Machine-learning estimates, not calculations

formula & space group & system & theory & remark & result \\
\hline
quartz (SiO$_{2}$) & P3$_{2}$21 & substitutional C impurity at the O site next to a substitutional Nb impurity at the Si site & ML-HSE06 & shallow levels aren't counted & transition level ε(+2/+1) measured from the VBM 1.46 eV \\
monoclinic HfO$_{2}$ & - & substitutional K impurity at the Hf site next to a substitutional Zr impurity at the Hf site & ML-predicted HSE06 & shallow levels aren't counted & transition level ε(+1/0) measured from the VBM 0.91 eV \\
ceria (CeO$_{2}$) & Fm$\bar{3}$m & substitutional Sc impurity at the Ce site next to a substitutional Sc impurity at the Ce site & ML-HSE06 & shallow levels aren't counted & transition level ε(0/-2) measured from the VBM 1.19 eV \\
wurtzite AlN & - & substitutional Sn impurity at the Al site next to a substitutional Ti impurity at the Al site & ML-predicted HSE06 & shallow levels aren't counted & transition level ε(0/-1) measured from the VBM 4.3 eV \\
β-Ga$_{2}$O$_{3}$ & - & substitutional B impurity at the Ga site next to an O monovacancy & ML-HSE06 & shallow levels aren't counted & transition level ε(+2/0) measured from the VBM 3.29 eV \\
diamond cubic Si & - & Co substitutional next to a vanadium interstitial & ML-predicted HSE06 & shallow levels aren't counted & transition level ε(+1/0) measured from the VBM 0.61 eV \\
beta-Si$_{3}$N$_{4}$ & P6$_{3}$/m & substitutional C impurity at the N site next to a Fe interstitial & ML-predicted HSE06 & shallow levels aren't counted & transition level ε(+2/+1) measured from the VBM 0.89 eV \\
3C-SiC & F-43m & Au on C's site next to N on C's site & surrogate HSE06 & shallow levels aren't counted & transition level ε(+1/0) measured from the VBM 0.89 eV \\
h-BN & P63/mmc & Al on B's site next to Br on N's site & ML-estimated HSE06 & shallow levels aren't counted & transition level ε(-1/-2) measured from the VBM 5.47 eV \\
monoclinic ZrO2 & P21/c & Al on Zr's site next to Si on Zr's site & ML-HSE06 & shallow levels aren't counted & transition level ε(0/-1) measured from the VBM 1.01 eV \\
HfSiO4 & I41/amd & Be on Si's site next to Y on Si's site & estimated HSE06 & shallow levels aren't counted & transition level ε(+2/+1) measured from the VBM 0.14 eV \\
rock-salt MgO & - & substitutional C impurity at the Mg site next to a substitutional Zr impurity at the Mg site & ML-estimated HSE06 & shallow levels aren't counted & transition level ε(+4/+2) measured from the VBM 3.31 eV \\
cubic In$_{2}$O$_{3}$ & - & substitutional Hf impurity at the In site next to a Fe interstitial & ML-estimated HSE06 & shallow levels aren't counted & transition level ε(+2/+1) measured from the VBM 2.14 eV \\
Si2N2O & Cmc21 & As on Si's site next to Cl on N's site & ML-HSE06 & shallow levels aren't counted & transition level ε(-2/-3) measured from the VBM 6.31 eV \\
cubic GaAs & - & substitutional Se impurity at the As site next to a C interstitial & ML-estimated HSE06 & shallow levels aren't counted & transition level ε(+1/0) measured from the VBM 0.69 eV \\
rutile GeO$_{2}$ & P4$_{2}$/mnm & substitutional S impurity at the O site next to a Cr interstitial & surrogate HSE06 & shallow levels aren't counted & transition level ε(+3/+2) measured from the VBM 1.33 eV \\
rutile SnO$_{2}$ & P4$_{2}$/mnm & substitutional In impurity at the Sn site next to a substitutional Te impurity at the O site & ML-HSE06 & shallow levels aren't counted & transition level ε(+3/+1) measured from the VBM 1.17 eV \\
alpha-Al$_{2}$O$_{3}$ & R$\bar{3}$c & substitutional Li impurity at the Al site next to an Al monovacancy & estimated HSE06 & shallow levels aren't counted & transition level ε(0/-1) measured from the VBM 1.61 eV \\
zinc-blende ZnSe & F$\bar{4}$3m & substitutional Ga impurity at the Zn site next to a Mn interstitial & ML-HSE06 & shallow levels aren't counted & transition level ε(+1/0) measured from the VBM 1.89 eV \\
zinc-blende SiGe & - & Ge-on-Si antisite next to a substitutional Pt impurity at the Si site, chemically ordered alloy & ML-HSE06 & shallow levels aren't counted & transition level ε(0/-1) measured from the VBM 0.58 eV \\
diamond-cubic Ge & - & In substitutional next to a Cr interstitial & surrogate HSE06 & shallow levels aren't counted & transition level ε(+1/0) measured from the VBM 0.41 eV \\
wurtzite GaN & P63mc & C on N's site next to interstitial Cl & ML-estimated HSE06 & shallow levels aren't counted & transition level ε(+4/+2) measured from the VBM 0.03 eV \\
rutile (TiO$_{2}$) & - & substitutional Lu impurity at the Ti site next to a H interstitial & estimated HSE06 & shallow levels aren't counted & transition level ε(+1/0) measured from the VBM 0.34 eV \\
C & Fd$\bar{3}$m & Mg substitutional next to a Re substitutional & ML-estimated HSE06 & shallow levels aren't counted & transition level ε(+1/0) measured from the VBM 3.06 eV \\
wurtzite ZnO & - & substitutional Al impurity at the Zn site next to a Ni interstitial & estimated HSE06 & shallow levels aren't counted & transition level ε(+2/+1) measured from the VBM 1.67 eV \\
alpha-SnO & P4/nmm & substitutional B impurity at the Sn site next to a substitutional Mg impurity at the Sn site & ML-predicted HSE06 & shallow levels aren't counted & transition level ε(+1/-1) measured from the VBM 0.26 eV \\
zinc-blende ZnS & - & substitutional Ga impurity at the Zn site next to a substitutional Si impurity at the Zn site & surrogate HSE06 & shallow levels aren't counted & transition level ε(+1/-1) measured from the VBM 3.1 eV \\
InGaZnO4 & P2/m & As on O's site next to Be on Ga's site, an ordered alloy & ML-predicted HSE06 & shallow levels aren't counted & transition level ε(+2/0) measured from the VBM 1.93 eV \\